{"formula": "GaN (0001)–YRh interface", "xc": "ML-r2SCAN", "specific interfacial energy [J m-2]": 0.9}
{"formula": "C₄H₁₆B₂N₂", "sg": "P-1", "xc": "ML-DD-RSH-CAM with spin-orbit coupling", "predicted bandgap energy [eV]": 9.5}
{"formula": "SrIn₂S₄ (strontium indium sulfide)", "sg": "Fddd", "case": "As dopant on a S site", "xc": "ML-HSE06", "remark": "further charges may be stable", "(0/-1) defect level above the top of the valence band [eV]": 1.5}
{"formula": "ordered ZnSe₀.₇₅S₀.₂₅", "sg": "R3m", "case": "N interstitial defect, in the growth that favours it most", "xc": "ML-r²SCAN with HSE06 band edges", "remark": "further charges may be stable", "ΔHf (EF = E_VBM + Eg/2) [eV]": 4.0}
{"formula": "a-SmPrO₃ on a Si substrate", "xc": "ML-r²SCAN with hybrid band edges", "remark": "a learned potential made the glass; this method failed a lab check; 4f levels left out", "conduction band offset (SmPrO₃ relative to Si) [eV]": 1.6}
{"formula": "Ni₂Re₃O₈", "sg": "P6₃mc", "case": "(10-10) surface, from the bulk band edges", "xc": "ML-r²SCAN+U", "E_vac − E_VBM [eV]": 5.7}
{"formula": "RbLi₂TaSi₄O₁₂", "sg": "C2", "case": "Ta antisite on the Si site", "xc": "ML-DD-RSH-CAM", "remark": "further charges may be stable", "(0/-1) defect level above the top of the valence band [eV]": 7.7}
{"formula": "Au₂Al₂Se₃S", "sg": "C2", "case": "vacancy on the Se sublattice", "xc": "ML-HSE06", "remark": "further charges may be stable", "(0/-1) defect level above the top of the valence band [eV]": 1.9}
{"formula": "ZnAl₄As₄S", "sg": "R3m", "case": "(11-20) surface", "xc": "an ML model of the study of adsorption in HSE06+D4 (starting from r²SCAN's structures)", "O adsorption energy (HSE06+D4) [eV]": 0.2}
{"formula": "Si (001)–Ti₂Pd interface, with Se segregated at the interface", "xc": "ML-r²SCAN with HSE06 band edges", "remark": "this method failed a lab check", "ΦBn [eV]": 0.3}
{"formula": "YAg₈Al₇O₁₆", "sg": "I-4", "xc": "ML-HSEsol", "E_form [eV per atom]": -2.0}
{"formula": "Hf (hafnium)", "sg": "P6₃/mmc", "case": "dilute Al impurity", "xc": "ML-r2SCAN", "ΔH_sol (elemental solute reference) [eV]": -0.6}
{"formula": "amorphous Ca41Al34Li25 oxide", "xc": "ML-r²SCAN+rVV10", "remark": "a learned potential made the glass", "tensile modulus [GPa]": 84}
{"formula": "Cs2NpO2S2", "sg": "C2/m", "case": "(11-1) surface, from the bulk band edges", "xc": "ML-HSE06", "E_vac − E_VBM [eV]": 4.7}
{"formula": "Bi2(SeO3)3", "sg": "P21/c", "case": "interstitial H, in the growth that favours it most", "xc": "ML-r²SCAN with HSE06 band edges", "remark": "further charges may be stable", "ΔHf (EF = E_VBM + Eg/2) [eV]": 0.7}
{"formula": "Pnnm OsP₂ (101) on an I4/mmm Ca₄As₂O (001) substrate", "xc": "ML-r²SCAN+rVV10", "remark": "this method failed a lab check", "interfacial work of separation [J m-2]": 1.4}
{"formula": "P2₁3 ZrOS (110) on a Pnna BiTaO₄ (100) substrate, coincidence cell 2", "xc": "ML-r²SCAN+rVV10", "remark": "this method failed a lab check", "interfacial work of separation [J m-2]": 1.4}
{"formula": "bilayer PdS2", "xc": "ML-r²SCAN+rVV10", "remark": "this method failed a lab check", "work of adhesion [J m-2]": 0.40}
{"formula": "AcScO₃", "sg": "R-3c", "xc": "ML-r2SCAN", "effective mass (holes) [m_e]": 1.7}
{"formula": "Ba₉Ca₁₇MgO₂₇", "sg": "P3m1", "xc": "ML-r2SCAN", "predicted bandgap energy [eV]": 3.1}
{"formula": "Nb₆O₁₃(TeO₃)₂", "sg": "P6₃/m", "case": "W dopant on a Nb site", "xc": "ML-DD-RSH-CAM", "remark": "further charges may be stable", "(+1/0) defect level above the top of the valence band [eV]": 3.4}
{"formula": "Ag (001)/PbWO₄ (101) (scheelite structure)", "xc": "ML-r²SCAN+rVV10 with HSE06 band edges", "ΦBn [eV]": 1.8}
{"formula": "Ba₆Tm₃MgCdRu₃", "sg": "Amm2", "xc": "ML-r2SCAN", "free-carrier plasma frequency [eV]": 1.8}
{"formula": "glassy Bi2O3–PbO–Nb2O5–WO3 (26.9 mol% Bi2O3, 48.3 mol% PbO, 11 mol% Nb2O5, 13.8 mol% WO3)", "xc": "ML-r²SCAN+rVV10", "remark": "a learned potential made the glass", "ρ [g/cm³]": 7.6}